Surrogate-model predictions

Cmcm CaAg(111) on Fd-3m C(110) | estimated r²SCAN+rVV10 (remark: this method failed a lab check: work of separation) | work of interfacial separation 2.17 J/m2
Ni(001)/Al-ended Ti₂AlC(0001) | estimated r²SCAN+rVV10 (remark: this method has passed no lab check, and failed one on pairs that react) | work of separation (WoS) 4.68 J/m2
I4/mmm CaO2(001) on R-3m KErS2(10-14) | estimated r²SCAN+rVV10 | work of interfacial separation 0.62 J/m2
BaZrO₃(100) (Pm-3m) covered by Sr(10-11) (P6₃/mmc) | estimated r²SCAN+rVV10 (remark: this method failed a lab check: work of separation) | work of interfacial separation 1.49 J/m2
CoSi(110) (P2₁3) covered by Au(111) (Fm-3m) | estimated r²SCAN+rVV10 | work of interfacial separation 2.43 J/m2
HfIr₃(111) (Pm-3m) covered by BaMoO₃(111) (Pm-3m) | estimated r²SCAN+rVV10 | work of interfacial separation 4.65 J/m2
P63mc MoN(10-10) on Cmcm CaAg(001) | estimated r²SCAN+rVV10 | work of interfacial separation 2.28 J/m2
CaSnO₃(010) (Pnma) covered by Bi₂SiO₅(100) (Cmc2₁) | estimated r²SCAN+rVV10 | work of interfacial separation 1.96 J/m2